Pt₄CuAl₅ (#123) was studied in ML-DFT (r2SCAN), where its atomization energy per atom equals 5.32 eV/atom. KBa5BiZn3Ge5O21 (P2) was studied in ML-DFT (r2SCAN), where its atomization energy per atom equals 4.84 eV/atom. Ca3Y9Ge18Ir2Ru6 (Pm) was studied in ML-DFT (r2SCAN), where its atomization energy per atom equals 5.13 eV/atom. Within ML-r²SCAN+rVV10, Ba₇SrAu₃ (#8) is found to have an atomization energy per atom of 3.07 eV/atom. Within ML-DFT (r2SCAN), Mg2Pt4Al3 (Cmce) is found to have an atomization energy per atom of 5.03 eV/atom. LiYHgF₆ (#163) was studied in ML-DFT (r2SCAN), where its atomization energy per atom equals 4.42 eV/atom. Within ML-DFT (r2SCAN), Y₉Hf₁₀N₂₀ (#164) is found to have an atomization energy per atom of 6.99 eV/atom. Co15MnGa56 (Fd-3m) was studied in ML-DFT (r2SCAN), where its atomization energy per atom equals 3.35 eV/atom.